## LuScTa2Fe2O10 [P21/c]
ML-r2SCAN+U results
remark: without LO-TO splitting
top zone-centre optical mode: 824 cm^-1

## In0.4375Al0.5Ga0.0625P/AlP on GaAs(001)
ML-HSE06 + spin-orbit coupling results
remark: this method failed a lab check
valence band discontinuity ΔEv (positive if higher in In0.4375Al0.5Ga0.0625P): 0.12 eV

## BeAu–AlP (110) interface
ML-r²SCAN results
interface energy: 0.88 J m-2

## HfH2–Ge (110) interface
ML-r2SCAN with HSE06 band edges results
remark: this method failed a lab check
Ec − EF at the interface: 0.49 eV

## HgMg4S5 [R3m]
ML-r²SCAN results
r2SCAN-calculated ε_inf: 4.65

## K2 N2 Th1 [I4/mmm, no. 139], substitutional Fe impurity at the K site
ML-r2SCAN with HSE06 band edges results
remark: further charges may be stable
acceptor ionization energy (-/0): 1.91 eV

## junction between In0.625Ga0.375As0.6875P0.3125 and InxGa1−xAs (x = 0.8125) on InP(001)
ML-HSE06 + spin-orbit coupling results
remark: this method failed a lab check
valence band discontinuity ΔEv (positive if higher in In0.625Ga0.375As0.6875P0.3125): -0.19 eV

## Al3 Au2 Ir10 Nb6 Ni1 Zr3 [P-62m, no. 189]
ML-r²SCAN results
bulk elastic modulus: 231 GPa

## B5O3N3 [Pmmn], neutral O vacancy, O-rich
ML-r2SCAN+U results
energy of formation: 6.92 eV

## K impurity in Pd at T = 500 K
ML-r²SCAN results
Gibbs free energy of grain boundary segregation: -0.99 eV

## BrSrMg8Ru6Sb2 [P4mm]
ML-r²SCAN results
shear modulus μ: 37.3 GPa

## Ge1 Hf1 S3 [Pnma, no. 62], (001) surface plane
an ML model of the study of adsorption in HSE06+D4 (starting from r2SCAN's structures) results
NH3 adsorption energy (HSE06+D4): -0.72 eV

## Ir1 O4 P1 [Imma, no. 74], (110) surface plane, from the bulk band edges
ML-r²SCAN results
valence band maximum below the vacuum level: 6.50 eV

## Ba8IrAg2Au [P2/m]
ML-r²SCAN results
free-carrier plasma frequency: 1.81 eV

## amorphous Te24Ge5Se71
ML-r2SCAN+rVV10 results
remark: a learned potential made the glass
Young's modulus E: 14.5 GPa

## CdAl2I8 [C2/m]
ML-r2SCAN+rVV10 results
estimated band gap: 2.71 eV

## Bi1 Rb1 Sn1 [Pnma, no. 62], (102) surface plane, from the bulk band edges
ML-r²SCAN results
valence band maximum below the vacuum level: 3.46 eV

## HfTi3Ga3Cu [P4]
ML-r²SCAN results
estimated band gap: 0.00 eV

## amorphous Mg44Pt30Al26 oxide
ML-r2SCAN with HSE06's shift results
remark: a learned potential made the glass; this method failed a lab check
estimated optical band gap Eg from the Tauc plot: 4.19 eV

## Pd1 Se4 W1 [Cmm2, no. 35], Se on the W site
ML-DD-RSH-CAM results
remark: further charges may be stable
acceptor ionization energy (-/0): 0.94 eV

## C9H13ClN2O5 [P-1, no. 2]
ML-HSE06 results
estimated band gap: 3.93 eV

## PbZnNiO4 [Imma]
ML-r2SCAN+U results
hole mass: 2.13 m₀

## Ga1 Nb3 [P4/mmm, no. 123], (103) surface plane
ML-r²SCAN results
work function: 4.35 eV

## Pb3Pt on amorphous Al2O3 with 2 O/nm² between them
ML-r²SCAN results
remark: a learned potential made the glass; this method failed a lab check
gate electrode EWF: 4.53 eV